crystal; space group; system; method; remark; result
trigonal ordered Mg0.5Cd0.5Te; #156; Al atom occupying a Mg lattice site (Al_Mg); ML-HSE06; further charges may be stable; E(1+/0) - E_VBM 2.20 eV
orthorhombic Ba2TaN3; #36; -; ML-HSE06; -; electronic dielectric constant 5.10
cubic ZnBe3Te4; #215; -; ML-G0W0 with spin-orbit coupling; -; predicted energy gap 2.90 eV
amorphous Si34Ge17Te6S32Se11; -; -; ML-HSE06; a learned potential made the glass; predicted E_gap (excl. tail states) 2.21 eV
rhombohedral zinc metagermanate; #148; Al atom occupying a Zn lattice site (Al_Zn); ML-r²SCAN with HSE06 band edges; further charges may be stable; E(1+/0) - E_VBM 4.46 eV
monoclinic potassium ozonide; #4; -; ML-r²SCAN; -; shear modulus 8.9 GPa
ScZrSn; I4/mmm; -; ML-r²SCAN+rVV10; -; shear modulus 39.8 GPa
Ta4GeTe3; P63/mmc; (10-17) surface; ML-PBEsol; -; WF 4.19 eV
tetragonal ScGaTeO6; #102; Cl atom occupying an O lattice site (Cl_O); ML-r²SCAN with HSE06 band edges; further charges may be stable; E(1+/0) - E_VBM 3.31 eV
K2ZrSi3O9; P63/m; Al on Si's site; ML-HSE06; further charges may be stable; E(0/1-) - E_VBM 1.18 eV
amorphous Sb16Ge4Se80; -; -; an ML model of a learned potential; -; density ρ 4.61 g/cm3
rhombohedral ordered CdHf0.5Ti0.5N2; #166; -; ML-r²SCAN; -; shear modulus 77 GPa